* Mg2InAlTe4 [I-4], Fe on Al's site: ML-hybrid DFT (HSE06) (remark: further charges may be stable) (+/0) charge transition level above the VBM 0.0 eV
* Co$_2$TiHfSb$_2$ [Pm, no. 6], S atom occupying a Sb lattice site (SSb): ML-DD-RSH-CAM (remark: further charges may be stable) (+/0) charge transition level above the VBM 1.2 eV
* TaMgLaSrO$_6$ [Pc, no. 7], F atom occupying an O lattice site (FO): ML-DD-RSH-CAM (remark: further charges may be stable) (+/0) charge transition level above the VBM 6.0 eV
* Ca$_2$Se$_3$O$_8$ [P-1, no. 2], C atom occupying an O lattice site (CO): ML-hybrid DFT (HSE06) (remark: further charges may be stable) (+/0) charge transition level above the VBM 2.6 eV
* Sc$_4$Y$_2$NaSi$_2$As$_6$N$_3$ [P-3, no. 147], S atom occupying an As lattice site (SAs): ML-hybrid DFT (HSE06) (remark: further charges may be stable) (+/0) charge transition level above the VBM 0.8 eV
* MoIn$_2$O$_6$ [P4$_2$/mnm, no. 136], Nb atom occupying a Mo lattice site (NbMo): ML-DD-RSH-CAM (remark: further charges may be stable) (+/0) charge transition level above the VBM 1.2 eV
* CuMgGdAs$_2$ [P3m1, no. 156], Mg vacancy defect (VMg): ML-hybrid DFT (HSE06) (remark: further charges may be stable) (+/0) charge transition level above the VBM 0.0 eV
* MgCdSeS [P3m1], Tm on Cd's site: ML-r2SCAN+rVV10 with HSE06 band edges (remark: further charges may be stable; 4f levels left out) (+/0) charge transition level above the VBM 2.4 eV